## TaV2Sn [P4/mmm]
ML-r2SCAN results
bulk elastic modulus: 140 GPa

## HfMgTa2In [C2/c]
ML-r2SCAN results
bulk elastic modulus: 116 GPa